Learned estimates of DFT results for real and hypothetical materials (not calculations)

Ta2Al6B6MoC3 (Pm), neutral Al vacancy, Al-rich
functional: ML-DFT (r2SCAN)
ΔEf: 0.48 eV